Estimates, from a fitted model

For each compound: ML-estimated formation energy [eV/atom]; ML-estimated bulk modulus K [GPa]; ML-estimated elastic modulus [GPa]; ML-estimated highest zone-center phonon frequency [wavenumbers]; ML-estimated volume per atom [Å³]
Rb(AgTe)<sub>2</sub>, -0.50 28.6 25 149 30.1
Cs5Sc4Si4O16F, -3.2 80 110 988 15.81
Ta<sub>3</sub>Si<sub>3</sub>Cd, -0.41 182 270 473 16.06
YbFe<sub>13</sub>Ge<sub>2</sub>C<sub>3</sub>, -0.12 168 200 617 11.44
calcium arsenide, -1.3 44.5 61 243 28.2
Tl(NaTe)<sub>2</sub>, -0.70 18.5 21 172 31.8
HoBi<sub>2</sub>Br<sub>0.8</sub>Cl<sub>0.2</sub>O<sub>4</sub>, -2.1 75 90 549 17.01
SrSb<sub>2</sub>F<sub>12</sub>, -2.8 23.9 38 697 14.73
Cs<sub>4</sub>HgBr<sub>6</sub>, -1.7 11.5 14 157 40.8
Ce<sub>3</sub>B<sub>11</sub>, -0.67 185 330 1023 10.83
Sr<sub>2</sub>NiSO<sub>6</sub>, -2.4 105 110 1055 12.11
Cl<sub>2</sub>CuO<sub>6</sub>, -0.22 18.8 29 1226 14.18
La<sub>2</sub>Sb<sub>2</sub>C<sub>2</sub>, -0.55 66 78 1024 24.5
Zr<sub>3</sub>FeI<sub>12</sub>Br<sub>3</sub>, -1.0 11.5 18 242 38.0
cubic MgBi<sub>2</sub>O<sub>4</sub> (No. 227), -1.7 64 90 625 15.24
Ca<sub>0.15</sub>Zn<sub>0.85</sub>O, -2.0 122 100 602 12.67
Sm<sub>2</sub>CN<sub>3</sub>Cl, -1.5 89 72 1833 17.27
Be<sub>0.3</sub>Cu<sub>0.7</sub>O, -1.4 109 130 769 9.58
GdRb3Br6, -2.1 14.7 17 177 39.2
Ba3MnZnMoS8, -1.5 44.6 57 470 24.3
Zn<sub>2</sub>Ge, -0.04 71 90 188 17.98
CdPO<sub>3</sub>, -2.1 88 80 1086 13.34
NbAs<sub>4</sub>, -0.37 112 180 293 18.89
Sc<sub>2</sub>WN<sub>4</sub>, -1.4 187 190 896 12.39
Sb<sub>3</sub>N<sub>5</sub>, 0.45 59 110 918 14.94
Li<sub>12.315</sub>Ho<sub>4.105</sub>Si<sub>4</sub>, -0.38 42.7 71 425 18.46
La<sub>2</sub>MnN<sub>3</sub>, -1.4 136 180 640 14.99
Na<sub>2</sub>Mg<sub>2</sub>FeB<sub>2</sub>H<sub>14</sub>, -0.24 31.3 51 2333 9.04
Ca3Lu2H12, -0.63 58 110 1425 10.63
GdNdO3, -3.8 141 170 592 14.96
TePdO<sub>3</sub>, -0.9 36.2 49 712 15.24
Sn<sub>3</sub>Rh<sub>5</sub>, -0.48 180 180 249 16.02